## Nb2Ni3S8 (space group Pbam)
ML-r²SCAN+rVV10 results
Debye temperature θD from the average phonon frequency: 502 K